A fitted model's guesses (not calculations):

Compound & Space group & Functional & Isotropic surface stress f (tensile positive) [N/m] \\
\hline
As$_3$O(10$\bar{1}$1) & P$\bar{3}$1m & ML-r2SCAN meta-GGA & 0.20 \\